Estimates, from a fitted model

For each compound: ML-estimated melting point [kelvin]; ML-estimated formation enthalpy per atom [eV/at.]; ML-estimated bulk modulus K [GPa]; ML-estimated Debye temperature [K]
Ge2Ir 1406 -0.29 166 255
GdSc [Im-3m] 1525 -0.10 44.0 220
SbTe4In6 856 -0.31 35.2 160
MgSiSb2 955 -0.15 51 245
LaGa 1420 -0.66 54 248
WNCl3 (tungsten(VI) nitride chloride) 433 -0.78 11.9 142
Te9Pd13 1186 -0.40 104 214
Cs3TbI6 992 -1.75 10.4 98.1
SrSn2 1144 -0.53 36.8 210
Zr0.91Sc0.09O1.9174 2461 -3.81 185 574
As2CoIr3 1430 -0.19 230 262
MnAl2 1425 -0.22 97 527
Cs0.94K0.06Cl [Fm-3m] 907 -2.29 16.5 148
Sc2Au 1633 -0.69 94 260
YbScO3 2579 -3.84 177 496
NiGa2 1051 -0.34 117 341
CoPtP 1383 -0.52 213 327
BaSb3 1081 -0.62 30.7 172
Cs0.2K0.8Cl 978 -2.27 17.6 201
Bi2Ag10Ge3S6Se8 904 -0.25 41.9 167
Cd3O 814 -0.49 67 172
HfMg2Ag2S5 1409 -1.25 68 266
Ca2ZnGe2S7 1190 -1.20 46.8 300
K3TmBr6 976 -2.11 14.1 146